Surrogate-model predictions

{"formula": "hexagonal TiB2 (0001)/C15 YPt2 (111) stack", "xc": "ML-r²SCAN+rVV10", "work of separation [J/m²]": 5.27}
{"formula": "cubic LaN (100)/cubic RbBr (100) stack", "xc": "ML-r²SCAN+rVV10", "work of separation [J/m²]": 0.3}
{"formula": "cubic SrTe (100)/cubic LaN (100) stack", "xc": "ML-r²SCAN+rVV10", "work of separation [J/m²]": 0.47}
{"formula": "FeB-type ZrGe (001)/trigonal AgScSe2 (0001) stack", "xc": "ML-r²SCAN+rVV10", "remark": "this method failed a lab check: work of separation", "work of separation [J/m²]": 1.76}